Estimated by a model fitted to DFT

compound  space group  system  theory  remark  (+1/0) donor level above the valence band [eV]
3C-SiC  F-43m, cubic  substitutional O impurity at the Si site next to interstitial Ni (O_Si–Ni_i)  surrogate HSE06  shallow levels aren't counted  1.16